Surrogate-model predictions

At the surrogate HSE06 level, As substituting for O immediately neighbouring the K_i defect in β-Ga2O3 shows a binding energy of the pair in charge state +5 of -1.05 eV.
According to ML-estimated HSE06, As on O's site next to N on O's site in HfO2 (space group Pca21) has a stabilization energy of the pair in As_O(+3) + N_O(+1) → As_O–N_O(+4) of 2.82 eV.
According to surrogate HSE06, the Ta-on-Al substitution and Ta at a site normally held by Al side by side in alpha-Al2O3 (space group R-3c) has a binding energy with pair and constituents neutral of 1.68 eV.
At the ML-predicted HSE06 level, the 1NN complex of P at a site normally held by N with Hf substituting for Ga in wurtzite GaN (space group P63mc) shows a binding energy of the +1 complex of -0.22 eV.
At the ML-HSE06 level, the vanadium interstitial adjacent to a carbon-on-silicon antisite in 4H-SiC shows a pair binding energy (C_Si⁰ + vanadiumᵢ⁰ → (C_Si–vanadiumᵢ)⁰, positive means attraction) of 1.89 eV.
At the surrogate HSE06 level, the Hf-on-Ga substitution as a nearest neighbour of a single Cl atom replacing As in zinc-blende GaAs (space group F-43m) shows a Fermi-level-dependent binding energy at the conduction band's bottom of 0.7 eV.
At the ML-estimated HSE06 level, S at a site normally held by O with the F-on-O substitution as its nearest neighbour in α-quartz SiO2 (space group P3221) shows a fixed-charge binding energy for F_O(+1) + S_O(0) → F_O–S_O(+1) of 0.59 eV.
At the ML-estimated HSE06 level, a selenium substitutional neighboring a vanadium interstitial defect in diamond cubic Si shows a binding energy (positive if they attract) (Se_Si(+1) + vanadium_i(+1) → Se_Si–vanadium_i(+2)) of 0.45 eV.
According to ML-HSE06, interstitial Fe immediately neighbouring N at an interstitial site in HfZrO4 (space group Pc) (an ordered alloy) has a binding energy of the pair in charge state +4 of -0.08 eV.
At the ML-estimated HSE06 level, the Ca_Zr-Mg_Zr pair in monoclinic ZrO2 shows a binding energy (positive if they attract) (Fermi level at the conduction band's bottom) of -0.58 eV.